Machine-learning estimates, not calculations

YB4(100) [P4/mbm]/ZrTe2(0001) [P-3m1] stack by estimated r²SCAN+rVV10 => work of separation W_sep 1.19 J m-2
La2O3(01-11) [P-3m1]/RbDyS2(0001) [R-3m] stack by estimated r²SCAN+rVV10 => work of separation W_sep 0.26 J m-2
Pt2Si(112) [I4/mmm]/Ni3C(10-14) [R-3c] stack by estimated r²SCAN+rVV10 => work of separation W_sep 3.81 J m-2
YZn(111) [Pm-3m]/Co2Si(101) [Pnma] stack by estimated r²SCAN+rVV10 => work of separation W_sep 3.58 J m-2
HoRh(110) [Pm-3m]/CdO(100) [Fm-3m] stack by estimated r²SCAN+rVV10 (remark: this method failed a lab check: work of separation) => work of separation W_sep 2.33 J m-2
Ni(110) [Fm-3m]/Ge(111) [Fd-3m] stack by estimated r²SCAN+rVV10 (remark: this method failed a lab check: work of separation) => work of separation W_sep 3.35 J m-2
Ni3C(10-14) [R-3c]/HoRh(100) [Pm-3m] stack by estimated r²SCAN+rVV10 => work of separation W_sep 4.2 J m-2
Fddd TiGe2(010) on P63/mmc Zr2InN(0001) by estimated r²SCAN+rVV10 => work of separation W_sep 3.55 J m-2
SmRh(111) [Pm-3m]/Sc2C(0001) [P-3m1] stack by estimated r²SCAN+rVV10 => work of separation W_sep 2.76 J m-2
Rh(001) on Na2O(110) (antifluorite structure) by estimated r²SCAN+rVV10 (remark: this method failed a lab check: a work of adhesion's change between two substrates) => work of separation W_sep 1.61 J m-2
ZrTe(11-20) [P-6m2]/Bi2Te2Se(0001) [R-3m] stack by estimated r²SCAN+rVV10 (remark: this method failed a lab check: work of separation) => work of separation W_sep 0.8 J m-2
TaB2(10-11) [P6/mmm]/TlSbTe2(10-14) [R-3m] stack by estimated r²SCAN+rVV10 (remark: this method failed a lab check: work of separation) => work of separation W_sep 1.24 J m-2
ScAl3(100) [Pm-3m]/Ag(111) [Fm-3m] stack by estimated r²SCAN+rVV10 => work of separation W_sep 2.28 J m-2
interface between Pd(001) and V2C(111) by estimated r²SCAN+rVV10 (remark: this method has passed no lab check, and failed one on pairs that react) => work of separation W_sep 4.22 J m-2
VTc(100) [Pm-3m]/AgInSe2(110) [I-42d] stack by estimated r²SCAN+rVV10 (remark: this method failed a lab check: work of separation) => work of separation W_sep 2.66 J m-2
Ti5Si3(10-11) [P63/mcm]/IrGe(011) [Pnma] stack by estimated r²SCAN+rVV10 => work of separation W_sep 3.66 J m-2
Ta2C(10-10) [P-3m1]/MnTiO3(10-14) [R-3] stack by estimated r²SCAN+rVV10 (remark: this method failed a lab check: work of separation) => work of separation W_sep 2.62 J m-2
Zn(0001) [P63/mmc]/MgAl2C2(0001) [P-3m1] stack by estimated r²SCAN+rVV10 (remark: this method failed a lab check: work of separation) => work of separation W_sep 1.2 J m-2
Pd13Te3(100) [Fd-3m]/HfC(100) [Fm-3m] stack by estimated r²SCAN+rVV10 => work of separation W_sep 3.18 J m-2
interface between Nb(110) and Ti-terminated Ti2SC(0001) by estimated r²SCAN+rVV10 (remark: this method has passed no lab check, and failed one on pairs that react) => work of separation W_sep 4.22 J m-2
interface between Ni(001) and polar orthorhombic hafnia-type ZrO2(110) by estimated r²SCAN+rVV10 (remark: this method failed a lab check: a work of adhesion's change between two substrates) => work of separation W_sep 2.09 J m-2
TiB(210) [Pnma]/NbIr3(100) [Pm-3m] stack by estimated r²SCAN+rVV10 => work of separation W_sep 5.13 J m-2
HfSe3(001) [P21/m]/Na2S(110) [Fm-3m] stack by estimated r²SCAN+rVV10 => work of separation W_sep 0.34 J m-2
Co(110) [Fm-3m]/IrSi(011) [Pnma] stack by estimated r²SCAN+rVV10 => work of separation W_sep 3.79 J m-2